Estimates from a network trained on simulations (not first-principles results):

an amorphous SiO₂/HfO₂ stack with an oxide layer whose cations are 50% neodymium and 50% vanadium was studied in ML-r2SCAN (remark: a learned potential made the glass; this method failed a lab check; the HfO2 is largely crystalline), where its threshold shift equals -0.335 V.

an amorphous SiO₂/HfO₂ stack with an oxide layer whose cations are 75% yttrium and 25% indium was studied in ML-r2SCAN (remark: a learned potential made the glass; this method failed a lab check; the HfO2 is largely crystalline), where its threshold shift equals -0.330 V.

Within ML-r2SCAN, amorphous SiO2/HfO2 with an oxide layer of 50% Ca and 50% Lu, at 10.9×10¹⁴ cations/cm² (remark: a learned potential made the glass; this method failed a lab check; the HfO2 is largely crystalline) is found to have a threshold shift of -0.593 V.

an amorphous SiO₂/HfO₂ stack with an oxide layer whose cations are 50% boron and 50% scandium was studied in ML-r2SCAN (remark: a learned potential made the glass; this method failed a lab check; the HfO2 is largely crystalline), where its threshold shift equals -0.173 V.

Within ML-r2SCAN, an amorphous SiO₂/HfO₂ stack with an oxide layer whose cations are 75% samarium and 25% europium (remark: a learned potential made the glass; this method failed a lab check; the HfO2 is largely crystalline) is found to have a threshold shift of -0.481 V.

Within ML-r2SCAN, amorphous SiO2/HfO2 with an oxide layer of 50% Lu and 50% Pa (remark: a learned potential made the glass; this method failed a lab check; the HfO2 is largely crystalline) is found to have a threshold shift of -0.093 V.

amorphous SiO2/HfO2 with an oxide layer of 50% Sm and 50% Yb was studied in ML-r2SCAN (remark: a learned potential made the glass; this method failed a lab check; the HfO2 is largely crystalline), where its threshold shift equals -0.386 V.

Within ML-r2SCAN, an amorphous SiO₂/HfO₂ stack with an oxide layer whose cations are 75% beryllium and 25% praseodymium (remark: a learned potential made the glass; this method failed a lab check; the HfO2 is largely crystalline) is found to have a threshold shift of -0.154 V.

an amorphous SiO₂/HfO₂ stack with an oxide layer whose cations are 50% boron and 50% gadolinium was studied in ML-r2SCAN (remark: a learned potential made the glass; this method failed a lab check; the HfO2 is largely crystalline), where its threshold shift equals -0.315 V.

an amorphous SiO₂/HfO₂ stack with an oxide layer whose cations are 50% barium and 50% europium was studied in ML-r2SCAN (remark: a learned potential made the glass; this method failed a lab check; the HfO2 is largely crystalline), where its threshold shift equals -0.968 V.

an amorphous SiO₂/HfO₂ stack with an oxide layer whose cations are 75% niobium and 25% silver was studied in ML-r2SCAN (remark: a learned potential made the glass; this method failed a lab check; the HfO2 is largely crystalline), where its threshold shift equals -0.443 V.

an amorphous SiO₂/HfO₂ stack with an oxide layer whose cations are 50% carbon and 50% scandium was studied in ML-r2SCAN (remark: a learned potential made the glass; this method failed a lab check; the HfO2 is largely crystalline), where its threshold shift equals -0.308 V.

an amorphous SiO₂/HfO₂ stack with an oxide layer whose cations are 75% silver and 25% calcium was studied in ML-r2SCAN (remark: a learned potential made the glass; this method failed a lab check; the HfO2 is largely crystalline), where its threshold shift equals -0.977 V.

an amorphous SiO₂/HfO₂ stack with an oxide layer whose cations are 50% polonium and 50% ytterbium was studied in ML-r2SCAN (remark: a learned potential made the glass; this method failed a lab check; the HfO2 is largely crystalline), where its threshold shift equals -0.693 V.

amorphous SiO2/HfO2 with an oxide layer of 75% Ag and 25% Ce was studied in ML-r2SCAN (remark: a learned potential made the glass; this method failed a lab check; the HfO2 is largely crystalline), where its threshold shift equals -0.783 V.

Within ML-r2SCAN, an amorphous SiO₂/HfO₂ stack with an oxide layer whose cations are 75% tellurium and 25% boron (remark: a learned potential made the glass; this method failed a lab check; the HfO2 is largely crystalline) is found to have a threshold shift of -0.861 V.

Within ML-r2SCAN, the amorphous SiO₂/HfO₂ interface with 10.9×10¹⁴ tantalum atoms per cm² added as an oxide layer (remark: a learned potential made the glass; this method failed a lab check; the HfO2 is largely crystalline) is found to have a threshold shift of -0.220 V.

Within ML-r2SCAN, an amorphous SiO₂/HfO₂ stack with an oxide layer whose cations are 75% promethium and 25% strontium (remark: a learned potential made the glass; this method failed a lab check; the HfO2 is largely crystalline) is found to have a threshold shift of -0.748 V.

an amorphous SiO₂/HfO₂ stack with an oxide layer whose cations are 75% actinium and 25% zirconium was studied in ML-r2SCAN (remark: a learned potential made the glass; this method failed a lab check; the HfO2 is largely crystalline), where its threshold shift equals -0.507 V.

Within ML-r2SCAN, an amorphous SiO₂/HfO₂ stack with an oxide layer whose cations are 50% polonium and 50% radium (remark: a learned potential made the glass; this method failed a lab check; the HfO2 is largely crystalline) is found to have a threshold shift of -1.317 V.

Within ML-r2SCAN, an amorphous SiO₂/HfO₂ stack with an oxide layer whose cations are 50% calcium and 50% gallium (remark: a learned potential made the glass; this method failed a lab check; the HfO2 is largely crystalline) is found to have a threshold shift of -0.456 V.

an amorphous SiO₂/HfO₂ stack with an oxide layer whose cations are 75% gadolinium and 25% gallium was studied in ML-r2SCAN (remark: a learned potential made the glass; this method failed a lab check; the HfO2 is largely crystalline), where its threshold shift equals -0.345 V.

Within ML-r2SCAN, the amorphous SiO₂/HfO₂ interface with 10.9×10¹⁴ yttrium atoms per cm² added as an oxide layer (remark: a learned potential made the glass; this method failed a lab check; the HfO2 is largely crystalline) is found to have a threshold shift of -0.389 V.

an amorphous SiO₂/HfO₂ stack with an oxide layer whose cations are 75% samarium and 25% boron was studied in ML-r2SCAN (remark: a learned potential made the glass; this method failed a lab check; the HfO2 is largely crystalline), where its threshold shift equals -0.404 V.

an amorphous SiO₂/HfO₂ stack with an oxide layer whose cations are 75% tungsten and 25% yttrium was studied in ML-r2SCAN (remark: a learned potential made the glass; this method failed a lab check; the HfO2 is largely crystalline), where its threshold shift equals -0.220 V.

Within ML-r2SCAN, an amorphous SiO₂/HfO₂ stack with an oxide layer whose cations are 50% lanthanum and 50% bismuth (remark: a learned potential made the glass; this method failed a lab check; the HfO2 is largely crystalline) is found to have a threshold shift of -0.713 V.

an amorphous SiO₂/HfO₂ stack with an oxide layer whose cations are 75% tellurium and 25% lithium was studied in ML-r2SCAN (remark: a learned potential made the glass; this method failed a lab check; the HfO2 is largely crystalline), where its threshold shift equals -0.967 V.

amorphous SiO2/HfO2 with an oxide layer of 75% Sr and 25% B was studied in ML-r2SCAN (remark: a learned potential made the glass; this method failed a lab check; the HfO2 is largely crystalline), where its threshold shift equals -0.986 V.

an amorphous SiO₂/HfO₂ stack with an oxide layer whose cations are 75% cesium and 25% tantalum was studied in ML-r2SCAN (remark: a learned potential made the glass; this method failed a lab check; the HfO2 is largely crystalline), where its threshold shift equals -1.679 V.

amorphous SiO2/HfO2 with an oxide layer of 50% Ce and 50% Sn, at 3.6×10¹⁴ cations/cm² was studied in ML-r2SCAN (remark: a learned potential made the glass; this method failed a lab check; the HfO2 is largely crystalline), where its threshold shift equals -0.310 V.

amorphous SiO2/HfO2 with an oxide layer of Al, at 10.9×10¹⁴ cations/cm² was studied in ML-r2SCAN (remark: a learned potential made the glass; this method failed a lab check; the HfO2 is largely crystalline), where its threshold shift equals 0.200 V.

Within ML-r2SCAN, an amorphous SiO₂/HfO₂ stack with an oxide layer whose cations are 50% rubidium and 50% ytterbium at a combined areal density of 3.6×10¹⁴ cm⁻² (remark: a learned potential made the glass; this method failed a lab check; the HfO2 is largely crystalline) is found to have a threshold shift of -1.212 V.